These calculated values have been blurred a little, so none is exact.

At the approximate r2SCAN with HSE06 band edges level, the electron injection barrier for the interface between Gd3Si5 and Si(110) (remark: this method failed its lab check; 4f levels left out) is 0.30 eV.
For reference, the approximate r²SCAN segregation energy normalized by the number of defects for a Σ5(210) grain boundary in Mo with O for its tight atom is about -3.17 eV.
For substitutional Fe on the Al or In site at the In0.5Al0.5As/InP(001) heterointerface (sheet concentration of 1.43×10¹⁴ atoms/cm²), we find the approximate r²SCAN E(Al site, 2nd In0.5Al0.5As atomic layer) − E(main interface site) to be about 0.1 eV.
The E_bind for F_{O}⁺ + Hf_{In}⁺ → (F_{O}-Hf_{In})²⁺ (positive if bound) obtained with approximate HSE06 for a pair made of F at the O position and Hf at the In position (F_{O}–Hf_{In}) in cubic indium oxide is -0.49 eV.
We report the approximate r2SCAN (Ansatz, on VASP's structure, k points: 4) change in n-type Schottky barrier height for substitutional B on Ge site 2 of plane 2, with 4 Ge nearest neighbors, in sample 1 of an amorphous Ti0.50Ge0.50 contact to Ge as 0.2 eV.
With the approximate HSE06 functional, the metastable trap depth E_c − E_t (-/0) for La on Zr's site next to La on Zr's site in monoclinic ZrO2 (P21/c) (remark: the host may rearrange around La_Zr–La_Zr(0)) works out to about 3.15 eV.
